Surrogate-model predictions

Formula, Space group, Case, Functional, Remark, Result
monoclinic ZrO2, -, nearest-neighbour pair of one Nb atom in place of a host Zr atom and Sn on the Zr sublattice, ML-estimated HSE06, -, binding energy of the -3 complex -0.23 eV
monoclinic HfO2, -, Ni at an interstitial site next to one Ta atom in place of a host Hf atom, ML-HSE06, shallow levels aren't counted, ε(-1/-2) − E_V 5.49 eV
α-GaN, -, complex of tin substituting for gallium and a carbon interstitial, estimated HSE06, -, stabilization energy of the pair in Sn_Ga(+1) + C_i(0) → Sn_Ga–C_i(+1) 0 eV
4H-SiC, -, interstitial Mn atom as a nearest neighbour of the C_i defect, ML-estimated HSE06, shallow levels aren't counted, ε(+3/+2) − E_V 0.13 eV
beta-Ga2O3, C2/m, first-neighbour pair formed by Ca at a site normally held by Ga and the Mg-on-Ga substitution, surrogate HSE06, shallow levels aren't counted, ε(-1/-2) above the valence band maximum 1.47 eV
NiSi2, -, "F_i, fluorite-type", surrogate r2SCAN, -, activation energy for migration 0.68 eV
zinc-blende GaAs, F-43m, Hf_Ga-La_Ga pair, ML-HSE06, -, binding energy evaluated at the conduction band's bottom 0.05 eV
α-Al2O3, R-3c, F at a site normally held by O adjacent to the Ba-on-Al substitution, ML-predicted HSE06, -, binding energy (positive if they attract) (Ba_Al(-1) + F_O(-1) + e⁻ → Ba_Al–F_O(-3)) 1.3 eV
Y2O3, -, "Se_O–V_O complex, q = +2, bixbyite", ML-estimated r2SCAN, -, migration energy 2.13 eV
zinc-blende SiGe, -, "K-on-Ge substitution paired with a vanadium interstitial, alloy in an ordered configuration", ML-estimated DFT-HSE06, shallow levels aren't counted, transition level above valence band (0/-1) 0.61 eV
TiO2, I41/amd, "Co on interstitial sites in the +1 charge state, anatase", ML-estimated HSE06, -, activation energy for migration 0.85 eV
diamond-cubic Ge, -, nearest-neighbor pair of substitutional P on the Ge sublattice and a N atom occupying a Ge site, estimated HSE06, -, binding energy with the Fermi level at the conduction band's bottom 1.1 eV
bixbyite In2O3, Ia-3, 1NN complex of Co at an interstitial site with Be substituting for In, ML-predicted HSE06, shallow levels aren't counted, (+2/+1) level measured from the valence band maximum 1.27 eV
HfZrO4, Pc, "complex of Li at a Hf site and Mg at a Hf site, an ordered alloy", estimated HSE06, -, binding energy of the -2 complex 0.94 eV
orthorhombic Si2N2O, -, one Cl atom in place of a host O atom as a nearest neighbour of one Be atom in place of a host Si atom, ML-HSE06, -, energy released by the reaction Be_Si(-1) + Cl_O(+1) → Be_Si–Cl_O(0) 2.25 eV
InGaZnO4, P2/m, "Ge on In's site next to interstitial vanadium (V, which isn't a vacancy), an ordered alloy", ML-estimated DFT-HSE06, -, pair binding energy (positive if bound) for EF at the CBM 0.32 eV
tetragonal SrTiO3, -, empty O lattice site in the first coordination shell of substitutional Ga on the Ti site, surrogate HSE06, shallow levels aren't counted, energy of the +2/+1 transition above the valence band top 0.48 eV
α-quartz SiO2, -, nearest-neighbour pair of interstitial C and Li on the Si sublattice, estimated HSE06, -, binding energy (positive if they attract) (Li_Si(-3) + C_i(0) → Li_Si–C_i(-3)) 1.09 eV
β-Si3N4, -, vacancy on the Si sublattice paired with Sn occupying one Si site at nearest-neighbour distance, estimated HSE06, -, reaction energy gain for Sn_Si(-2) + v_Si(-4) → Sn_Si–v_Si(-6) -1.76 eV
wurtzite AlN, -, Te_N substitutional defect adjacent to the O interstitial, surrogate HSE06, -, energy released by the reaction Te_N(+1) + O_i(-2) → Te_N–O_i(-1) 1.71 eV
silicon, -, nearest-neighbor pair of palladium substituting for silicon and boron in place of one silicon atom, ML-estimated HSE06, -, binding energy (positive if they attract) (Fermi level at mid-gap) 0.23 eV
C, Fd-3m, "F migration by the vacancy mechanism, diamond-cubic, on C's site, paired with a vacancy of C, charge -1", estimated HSE06, -, long-range migration barrier 5.87 eV
hexagonal La2O3, -, C_O substitution beside silver on the lanthanum site, surrogate HSE06, -, energy released by the reaction Ag_La(-1) + C_O(+6) → Ag_La–C_O(+5) 1.99 eV
zinc-blende CdTe, F-43m, Ti on Cd's site next to a vacancy of Cd, ML-estimated HSE06, -, binding energy of the complex formed via Ti_Cd(+2) + v_Cd(0) → Ti_Cd–v_Cd(+2) 0.27 eV